Surrogate-model predictions

crystal & method & work of separation [J/m^2] \\
\hline
Pnnm RuP2(101) on Pnma SrZrO3(010) & ML-predicted r²SCAN+rVV10 & 1.7 \\